Machine-learning estimates, not calculations

{"formula": "monoclinic hafnium oxide", "sg": "P21/c", "case": "As atom occupying a Hf lattice site adjacent to a C atom occupying a Hf lattice site", "xc": "estimated HSE06", "pairing energy for EF at the CBM (positive means attraction) [eV]": -0.37}